Machine-learning estimates for real and hypothetical materials (not calculations):

Al4Fe3 (C2/m), neutral V_Fe, Fe-rich
functional: ML-DFT (r2SCAN)
E_f: 1.2 eV

CuAsS (R-3m), neutral V_S, S-rich
functional: ML-r²SCAN+rVV10
E_f: 1.5 eV